Task: estimate the ML-r2SCAN+rVV10 result for cubic TaC(100)/body-centered cubic Nb(110).
Answer: junction contact potential -1.1 eV

Task: estimate the ML-r2SCAN+rVV10 result for NOF3 (trifluoramine oxide) in P6_3mc.
Answer: atomisation energy per atom 2.6 eV atom⁻¹

Task: estimate the ML-r2SCAN+rVV10 result for Zr2Cr2Te15P4 in R3.
Answer: average phonon frequency 143 1/cm

Task: estimate the ML-r2SCAN+rVV10 with HSE06 band edges result for orthorhombic Zr3AlN(001)/monoclinic Ga2O3(100) (remark: this method failed a lab check).
Answer: p-type SBH 4.2 eV

Task: estimate the ML-r2SCAN+rVV10 result for P-3m1 HfS2(0001) on P21/m PbTi3O7(100).
Answer: interface dipole potential 0.1 eV

Task: estimate the ML-r2SCAN+rVV10 result for ZrBi2 in P-6m2.
Answer: K 75 GPa

Q: What does ML-r²SCAN give for AuTiSn5 in P4/mmm?
A: The total DOS at the Fermi energy is 0.51 per eV per atom.

Task: estimate the ML-r²SCAN result for Hf2Al3Te2WAu in P-42m.
Answer: lowest plasma frequency ω_p 1.3 eV

Task: estimate the ML-r2SCAN+rVV10 and r2SCAN result for Mg6Zn3Cd3Se8S4 in C2.
Answer: largest shear piezoelectric strain coefficient 9 pC/N

Task: estimate the ML-r2SCAN+rVV10 result for Ru2Se2BrCl in Pmm2.
Answer: maximum plasma frequency 1.6 eV

Task: estimate the ML-r²SCAN result for AgAu3Sc4O8 in R-3m.
Answer: Debye temp. (from avg. phonon frequency) 591 K

Task: estimate the ML-r²SCAN result for PrMg2Rh in Cmcm.
Answer: daylight transmittance of a 10 nm film 25 %